Surrogate-model predictions

With ML-predicted HSE06, we obtain for the K-on-Hf substitution and the Mg-on-Hf substitution side by side in monoclinic HfO2 [P21/c] a binding energy for K_Hf(-2) + Mg_Hf(-2) → K_Hf–Mg_Hf(-4) of 0.24 eV.